Q: What does ML-r²SCAN give for PbMg$_2$O$_3$ (Cmc2$_1$)?
A: The E$_g$ (r2SCAN, no SOC) is 2.91 eV.

Q: What does ML-r²SCAN give for C$_{13}$H$_{10}$Cl$_2$As$_2$PtS (P$\bar{1}$)?
A: The E$_g$ (r2SCAN, no SOC) is 2.32 eV.

Q: What does ML-r²SCAN give for LuCaO$_3$ (P1)?
A: The E$_g$ (r2SCAN, no SOC) is 3.43 eV.

Task: estimate the ML-r²SCAN result for Cd3SnO2F6 (P21).
Answer: E$_g$ (r2SCAN, no SOC) 2.18 eV

Task: estimate the ML-r²SCAN result for CsKAgSb (P21/m).
Answer: E$_g$ (r2SCAN, no SOC) 1.41 eV

Q: What does ML-r²SCAN give for C$_6$H$_{20}$Cl$_4$N$_2$O$_2$Bi (P2$_1$/c)?
A: The E$_g$ (r2SCAN, no SOC) is 3.86 eV.

Task: estimate the ML-r²SCAN result for InHCl$_4$ (C2/c).
Answer: E$_g$ (r2SCAN, no SOC) 4.07 eV

Task: estimate the ML-r²SCAN result for C2H9GaO2 (Cc).
Answer: E$_g$ (r2SCAN, no SOC) 5.46 eV